Surrogate-model predictions

| compound | functional | ideal work of separation [J m-2] |
|---|---|---|
| Pd5B2 (100) (C2/c) with a Ti5Te4 (110) (I4/m) overlayer | surrogate r2SCAN+rVV10 | 1.77 |